Estimates for ideal, clean interfaces

[surrogate r2SCAN+rVV10] Ti₂GaN (0001)/Ag₂BaS₂ (0001) junction (remark: this method failed a lab check: work of separation): work of separation W_sep = 2.29 J/m^2
[surrogate r2SCAN+rVV10] Fm-3m PmPo(100) on C2/c Y2SiO5(10-1) (remark: this method failed a lab check: work of separation): work of separation W_sep = 1.09 J/m^2
[surrogate r2SCAN+rVV10] I4/mcm Pt3Ge(112) on Fm-3m Ir(110): work of separation W_sep = 4.37 J/m^2
[surrogate r2SCAN+rVV10] Ca (111)/NbSi₂ (101̄1) junction: work of separation W_sep = 2.24 J/m^2
[surrogate r2SCAN+rVV10] Rb₂PtCl₆ (100)/rhombohedral Al₂O₃ (011̄2) junction: work of separation W_sep = 0.32 J/m^2
[surrogate r2SCAN+rVV10] Cu₃Al (001)/LaBO₃ (101) junction (remark: this method failed a lab check: work of separation): work of separation W_sep = 0.76 J/m^2
[surrogate r2SCAN+rVV10] hexagonal GaN (0001)A/ZnO (0001)B junction: work of separation W_sep = 4.18 J/m^2
[surrogate r2SCAN+rVV10] LaCuO₃ (011̄2)/PbI₂ (0001) [4H polytype] junction (remark: this method failed a lab check: work of separation): work of separation W_sep = 0.36 J/m^2